Learned estimates of DFT results for possibly hypothetical materials (not simulated directly).

ML-DFT-r2SCAN predicts that monoclinic CeY3S6 (space group P21/m) has a hole density of states mass of 16.7 m_e.
ML-DFT-r2SCAN predicts that monoclinic Mg2Ni2Ge3 (space group C2/m) has a lowest plasmon of 16.7 eV.